Compound; Functional; Remark; Modulus of elasticity [GPa]
amorphous Ca0.51Si0.49O0.38N0.74; ML-r2SCAN+rVV10; a learned potential made the glass; 114
amorphous Ta2O5-Ga2O3-Nb2O5 (molar ratio 65:23:12); ML-r2SCAN+rVV10; a learned potential made the glass; 86